| compound | theory | remark | hole barrier from the first layer into the second [eV] |
|---|---|---|---|
| SrxCa1−xHfO3 (x = 0.5)/PbZrO3 heterojunction grown on LaInO3(001) | an ML model of a dielectric-dependent hybrid + SOC | this method failed a lab check | -1.24 |
| PbZrO3/SrHfO3 heterojunction grown on LSAT(001) | an ML model of a dielectric-dependent hybrid + SOC | this method failed a lab check | 1.35 |
| BiLuO3/BaTiO3 heterojunction grown on CaZrO3(001) | an ML model of a dielectric-dependent hybrid + SOC | this method failed a lab check | 0.81 |
| BaTiO3/LaScO3 heterojunction grown on SrTiO3(001) | an ML model of a dielectric-dependent hybrid + SOC | this method failed a lab check | 0.22 |